Surrogate-model predictions

Crystal; Method; Work of separation [J/m²]
Cmcm titanium disilicide (021) deposited on Fm-3m Co2MnGe(100); ML-r²SCAN+rVV10; 4.3
P6_3/mmc nickel arsenide (10-11) deposited on P6_3/mmc trititanium aluminide (10-10); ML-r²SCAN+rVV10; 4